# Values estimated by a neural network for real and hypothetical materials (not calculations)

| formula | space group | system | method | VBM depth below vacuum [eV] |
|---|---|---|---|---|
| Ag2TaSbO6 | Fm-3m | (110) surface, from the bulk band edges | ML-r2SCAN | 6.80 |